Rough figures, taken from calculations and perturbed at random.

The entry for Cu on Ga's site next to a vacancy of As in zinc-blende GaAs (F-43m) records the approximate HSE metastable trap level E_t − E_v (0/−) as 0.19 eV.
The minimum energy found with respect to the nearest pair for charge 0 and defect–defect distance 4.9 Å that approximate r²SCAN assigns to Be on In's site next to O on P's site in zinc-blende InP (F-43m) is about 0.55 eV.
Next is a vacancy of In next to interstitial H in bixbyite In2O3 (Ia-3) (remark: the host may rearrange around v_In–H_i(+2); v_In(+2) can rearrange into a lower defect; the host may rearrange around v_In(+2)), where approximate HSE puts the pairing energy for Fermi level at the host's own trapped hole's level (energy cost of separating the pair) at about 0.6 eV.
In the approximate r²SCAN description of V_W-mediated Au_W diffusion in bcc W (Im-3m), the single-vacancy formation energy is 4.24 eV.
The approximate r²SCAN+rVV10 with HSE06 band edges data give the Φ_Bp for a trigonal Sb2Te(0001)/cubic ZnTe(111)B Schottky contact (remark: this method failed a lab check: a barrier's change between two metals on one substrate) as 1.1 eV.
